- Nb5MoB12 (niobium molybdenum boride) (R-3m, no. 166): ML-r²SCAN bulk modulus 295 GPa